ML estimates for real and hypothetical materials (not first-principles results).

## Er<sub>2</sub>AgGa (space group P4/mmm)
ML-DFT-r2SCAN results
unscreened plasma frequency ω<sub>p</sub> from the r²SCAN functional: 3.91 eV

## V<sub>15</sub>Co (space group Pm-3m)
ML-DFT-r2SCAN results
Drude plasma energy ħΩ_p: 5.55 eV